ML estimates for materials that may not exist (not first-principles results):

Formula, Functional, Remark, Work of separation [J/m²]
LaRh(010) [Cmcm]/CaB₂O₄(001) [Pbcn] junction, ML-r2SCAN+rVV10, this method failed a lab check, 0.59